# Approximate values from a learned model for real and hypothetical materials (not first-principles results)

Crystal, Theory, Remark, Formation energy per atom [eV atom⁻¹]
"glassy In2O3-HfO2-SnO2 (38.9 mol% In2O3 and 18.1 mol% SnO2, balance HfO2)", ML-r²SCAN+rVV10, a learned potential made the glass, -2.42
glassy Ga7Ge17Se76, ML-r²SCAN+rVV10, a learned potential made the glass, -0.18
amorphous N27Si65H8 at 2.802 g/cm³, ML-r²SCAN+rVV10, a learned potential made the glass, -0.28
glassy Hf0.8Al0.13Y0.04Sc0.03OxNy (N/(N+O) = 0.09), ML-r²SCAN+rVV10, a learned potential made the glass, -3.49
a-B11Co75Nb8Zr6, ML-r²SCAN, a learned potential made the glass, 0.01
amorphous Ge24Sb35Se41, ML-r²SCAN+rVV10, a learned potential made the glass, -0.06
glassy B0.84H0.16 (density 2.341 g/cm³), ML-r²SCAN+rVV10, a learned potential made the glass, 0.20
"glassy SiO2-GeO2-B2O3-Y2O3 (20.6 mol% GeO2, 8 mol% B2O3 and 6.3 mol% Y2O3, balance SiO2)", ML-r²SCAN+rVV10, a learned potential made the glass, -2.76
glassy Ge57Nb27S13Sb3, ML-r²SCAN+rVV10, a learned potential made the glass, -0.10
glassy La0.55Al0.45OxNy (N/(N+O) = 0.09), ML-r²SCAN+rVV10, a learned potential made the glass, -3.31
glassy B0.57Al0.43O1.5, ML-r²SCAN+rVV10, a learned potential made the glass, -2.80
amorphous Hf49Si38La13 oxide, ML-r²SCAN+rVV10, a learned potential made the glass, -3.44